compound; symmetry; theory; shear modulus [GPa]
trigonal Tb2Se2SO6; P-3m1; ML-r2SCAN+rVV10; 28.8
orthorhombic Mg2Zr6N9; Cmc21; ML-r2SCAN; 127
cubic BaSrTaGaO6; Fm-3m; ML-r2SCAN; 104
triclinic Cu8RhB8Nb31N32; P1; ML-r2SCAN; 149
rhombohedral Mg2S2Cl3; R-3; ML-r2SCAN; 9.4
triclinic AgScTeS; P-1; ML-r2SCAN+rVV10; 22.1
rhombohedral ordered PtIn0.5Al0.5; R3m; ML-r2SCAN+rVV10; 53
rhombohedral Hf2GaMo5N5; R-3m; ML-r2SCAN+rVV10; 136
monoclinic Ti7Bi3B20; Pc; ML-r2SCAN; 101
tetragonal LaMg2Ge2; P4/nmm; ML-r2SCAN; 35.0
trigonal K3B4Pm4; P-3m1; ML-r2SCAN; 10.6
rhombohedral Zr2CoMo3; R-3m; ML-r2SCAN; 58
monoclinic Sc2Fe6Tc2MoO22; C2/c; ML-r2SCAN+U; 54
orthorhombic CaZnCr3GaO8; Pmn21; ML-r2SCAN; 87
monoclinic Re5Ge; C2/m; ML-r2SCAN; 139
orthorhombic NaLaGa4S8; Cmc21; ML-r2SCAN+rVV10; 20.6
orthorhombic TlSn2CuS4; Cmc21; ML-r2SCAN+rVV10; 17.5
La8Hf2Nb4Ag2C7; P4/mmm; ML-r2SCAN; 45.8
trigonal Y2Ca6Au; P-3m1; ML-r2SCAN; 11.6
tetragonal MnP4SiB2; I4/mcm; ML-r2SCAN; 91
monoclinic Sr2Sc2Ag5Sn8Pt9; Cm; ML-r2SCAN; 30.4
tetragonal TmLu3PtSe3; I4/mmm; ML-r2SCAN; 44.0
cubic LiMnIrSb; F-43m; ML-r2SCAN; 49
tetragonal Ca2Ir4Ge3As; P-4m2; ML-r2SCAN; 45.5